Estimated by a model fitted to DFT

rhombohedral indium borate (101̄4)/monoclinic scandium niobate (010) / surrogate r2SCAN+rVV10 / work of separation: 1.04 J/m²